ML-HSE06+SOC predicts that In0.5Al0.5As0.75Sb0.25/InAs on GaSb(001) (remark: this method failed a lab check) has an electron barrier from the first layer into the second of -0.68 eV.
ML-HSE06+SOC predicts that Ge/Si0.96875Ge0.03125 on Si0.75Ge0.25(001) (remark: this method failed a lab check) has an electron barrier from the first layer into the second of -0.52 eV.
ML-HSE06+SOC gives Al0.3125Ga0.6875As0.5P0.5/MgS on Ge0.875Sn0.125(001) (remark: this method failed a lab check) an electron barrier from the first layer into the second of 0.34 eV.
ML-HSE06+SOC predicts that MgSe/Cd0.3125Mg0.6875S0.5Te0.5 on In0.5Ga0.5As(001) (remark: this method failed a lab check) has an electron barrier from the first layer into the second of -0.20 eV.
ML-HSE06+SOC predicts that GaAs/Hg0.3125Zn0.6875Se on GaAs(001) (remark: this method failed a lab check) has an electron barrier from the first layer into the second of -0.53 eV.
ML-HSE06+SOC gives CdTe/Hg0.25Zn0.0625Cd0.6875Te on CdTe(001) (remark: this method failed a lab check) an electron barrier from the first layer into the second of -0.31 eV.
ML-HSE06+SOC gives In0.0625Ga0.9375As0.8125P0.1875/InAlP (In fraction 0.5) on GaAs(001) (remark: this method failed a lab check) an electron barrier from the first layer into the second of 0.12 eV.
ML-HSE06+SOC predicts that In0.1875Al0.0625Ga0.75As/InAlAs (In fraction 0.6875) on GaAs(001) (remark: this method failed a lab check) has an electron barrier from the first layer into the second of -0.02 eV.
ML-HSE06+SOC gives Al0.6875Ga0.3125As0.6875P0.3125/Al0.25Ga0.75As0.875P0.125 on AlAs0.125P0.875(001) (remark: this method failed a lab check) an electron barrier from the first layer into the second of 0.29 eV.
ML-HSE06+SOC gives In0.125Al0.3125Ga0.5625As/InAsP (P fraction 0.125) on GaAs(001) (remark: this method failed a lab check) an electron barrier from the first layer into the second of -0.71 eV.
ML-HSE06+SOC predicts that In0.25Ga0.75As0.125Sb0.875/In0.875Al0.125As0.375P0.625 on In0.875Al0.125As(001) (remark: this method failed a lab check) has an electron barrier from the first layer into the second of -0.26 eV.
ML-HSE06+SOC gives GaSb/In0.4375Ga0.5625As0.75Sb0.25 on Zn0.375Cd0.625Te(001) (remark: this method failed a lab check) an electron barrier from the first layer into the second of -0.64 eV.
ML-HSE06+SOC predicts that In0.25Al0.1875Ga0.5625As/HgZnSe (Hg fraction 0.5) on InP(001) (remark: this method failed a lab check) has an electron barrier from the first layer into the second of -0.57 eV.
ML-HSE06+SOC predicts that In0.125Al0.875Sb/MgS0.5Se0.0625Te0.4375 on In0.625Al0.375As(001) (remark: this method failed a lab check) has an electron barrier from the first layer into the second of 0.09 eV.
ML-HSE06+SOC predicts that In0.5Al0.5As0.8125Sb0.1875/Zn0.75Cd0.25S0.4375Te0.5625 on GaAs0.125Sb0.875(001) (remark: this method failed a lab check) has an electron barrier from the first layer into the second of 0.25 eV.
ML-HSE06+SOC predicts that CdS/ZnSTe (Te fraction 0.5625) on GaAs(110) (remark: this method failed a lab check) has an electron barrier from the first layer into the second of 1.04 eV.